ML-r2SCAN+SOC gives Tl₂AgSbCl₆ (space group Fm3̄m) a conduction-band spin splitting of 0.0 meV.